These calculated values have been blurred a little, so none is exact

approximate DFT-HSE06 predicts that a tantalum substitutional on molybdenum paired with a vacancy on the molybdenum sublattice (Ta(Mo)–V(Mo)) in 2H-MoS2 has an E(0/-1) - E_VBM of -0.29 eV.
approximate DFT-HSE06 predicts that a scandium substitutional on hafnium paired with a silicon substitutional on hafnium (Sc(Hf)–Si(Hf)) in HfO2 (No. 29) (remark: the host may rearrange around Sc_Hf–Si_Hf(+1); the host may rearrange around Sc_Hf–Si_Hf(+2)) has an E(+2/+1) - E_VBM of 0.61 eV.
approximate DFT-HSE06 gives an oxygen divacancy (V(O)–V(O)) in α-Al2O3 (No. 167) a binding energy (Fermi level at the valence band maximum, energy released on pairing) of -0.57 eV.